Neural-network predictions for known or invented materials (not simulated directly).

crystal	space group	system	theory	result
AlY3S6	#58	-	ML-r2SCAN meta-GGA	mean lattice thermal conductivity with one isotope of each element at 300 K by the Boltzmann equation in r2SCAN 2.0 W/(m K)
ordered Na4Sr2.25Ca0.75AsP3	#2	-	ML-r2SCAN meta-GGA	mean lattice thermal conductivity with one isotope of each element at 300 K by the Boltzmann equation in r2SCAN 1.2 W/(m K)
NiC(BO3)2	R-3	at 300 K	ML-r2SCAN meta-GGA	isotopically pure lattice thermal conductivity 18 W/(m K)
MoGa2BeP4	#31	temperature: 300	ML-r2SCAN meta-GGA	mean lattice thermal conductivity with one isotope of each element at 300 K by the Boltzmann equation in r2SCAN 36 W/(m K)
Ca3P2	#164	at 300 K	ML-r2SCAN+rVV10	isotopically pure lattice thermal conductivity 3 W/(m K)
Be2CuO3	P42/mmc	temperature: 300	ML-r2SCAN meta-GGA	mean lattice thermal conductivity with one isotope of each element at 300 K by the Boltzmann equation in r2SCAN 84 W/(m K)
CdSiAsP	#24	-	ML-r2SCAN meta-GGA	mean lattice thermal conductivity with one isotope of each element at 300 K by the Boltzmann equation in r2SCAN 9 W/(m K)
Be2SnSiAs4	R-3	-	ML-r2SCAN meta-GGA	mean lattice thermal conductivity with one isotope of each element at 300 K by the Boltzmann equation in r2SCAN 30 W/(m K)
AlLaBa3SiO8	#7	temperature: 300	ML-r2SCAN meta-GGA	mean lattice thermal conductivity with one isotope of each element at 300 K by the Boltzmann equation in r2SCAN 1.1 W/(m K)
Y3SrKS6	#2	at 300 K	ML-r2SCAN+rVV10	isotopically pure lattice thermal conductivity 3.2 W/(m K)
Ga2SrO4	#14	-	ML-r2SCAN meta-GGA	mean lattice thermal conductivity with one isotope of each element at 300 K by the Boltzmann equation in r2SCAN 1.6 W/(m K)
MgCaB14	#74	at 300 K	ML-r2SCAN meta-GGA	isotopically pure lattice thermal conductivity 30 W/(m K)
Sr3WO6	R-3	-	ML-r2SCAN meta-GGA	mean lattice thermal conductivity with one isotope of each element at 300 K by the Boltzmann equation in r2SCAN 6 W/(m K)
SnTi2Na2O7	#3	at 300 K	ML-r2SCAN meta-GGA	isotopically pure lattice thermal conductivity 3 W/(m K)
Nb3Mg6Dy2C3N15	#87	temperature: 300	ML-r2SCAN meta-GGA	mean lattice thermal conductivity with one isotope of each element at 300 K by the Boltzmann equation in r2SCAN 4 W/(m K)
W3Ba2Se5S3	#63	temperature: 300	ML-r2SCAN+rVV10	mean lattice thermal conductivity with one isotope of each element at 300 K by the Boltzmann equation in r2SCAN 2.5 W/(m K)
ZrAg2Br6	#14	-	ML-r2SCAN+rVV10	mean lattice thermal conductivity with one isotope of each element at 300 K by the Boltzmann equation in r2SCAN 0.32 W/(m K)
KF·4H2O	#14	at 300 K	ML-r2SCAN meta-GGA	isotopically pure lattice thermal conductivity 1.2 W/(m K)
MgSrCaAsP	#36	at 300 K	ML-r2SCAN+rVV10	isotopically pure lattice thermal conductivity 3.2 W/(m K)
W4Nd2O15	#2	-	ML-r2SCAN meta-GGA	mean lattice thermal conductivity with one isotope of each element at 300 K by the Boltzmann equation in r2SCAN 1.3 W/(m K)
Rb3AuSe2	Ibam	temperature: 300	ML-r2SCAN meta-GGA	mean lattice thermal conductivity with one isotope of each element at 300 K by the Boltzmann equation in r2SCAN 0.7 W/(m K)
BiKP2S6	#4	at 300 K	ML-r2SCAN meta-GGA	isotopically pure lattice thermal conductivity 0.5 W/(m K)
ordered FeSn3Te0.5Se3.5As	#2	at 300 K	ML-r2SCAN meta-GGA	isotopically pure lattice thermal conductivity 1.0 W/(m K)
ZrNbN3	R3c	at 300 K	ML-r2SCAN meta-GGA	isotopically pure lattice thermal conductivity 9 W/(m K)
Rb2MgIn2TeP4	P-1	at 300 K	ML-r2SCAN+rVV10	isotopically pure lattice thermal conductivity 1.2 W/(m K)
ordered SnSe0.5S0.5	#26	at 300 K	ML-r2SCAN+rVV10	isotopically pure lattice thermal conductivity 1.9 W/(m K)
SnHfO4	#109	at 300 K	ML-r2SCAN meta-GGA	isotopically pure lattice thermal conductivity 20 W/(m K)
C15H10BrFO3S	#2	at 300 K	ML-r2SCAN+rVV10	isotopically pure lattice thermal conductivity 1.4 W/(m K)
Cu3TiTe3I	R3m	temperature: 300	ML-r2SCAN+rVV10	mean lattice thermal conductivity with one isotope of each element at 300 K by the Boltzmann equation in r2SCAN 3.0 W/(m K)
MgCd3S4	P-43m	-	ML-r2SCAN meta-GGA	mean lattice thermal conductivity with one isotope of each element at 300 K by the Boltzmann equation in r2SCAN 9 W/(m K)
ErLaS3	#62	temperature: 300	ML-r2SCAN+rVV10	mean lattice thermal conductivity with one isotope of each element at 300 K by the Boltzmann equation in r2SCAN 2.1 W/(m K)
ZnGeAsP	Cc	at 300 K	ML-r2SCAN meta-GGA	isotopically pure lattice thermal conductivity 24 W/(m K)